As discussed, the ML-estimated lattice parameter a of KSIrSe (P4/nmm, No. 129) is 4.00 Å.
LaCdAgAs2 (P-3m1) shows an ML-estimated a lattice parameter of around 3.66 Å.